Surrogate-model predictions for possibly hypothetical materials (not first-principles results).

ML-DFT (r2SCAN) predicts that Zn4Ag3MgCa2 (P-4m2) has a σ_abs/V for a small spherical nanoparticle in water at λ = 400–700 nm of 29 μm²/μm³.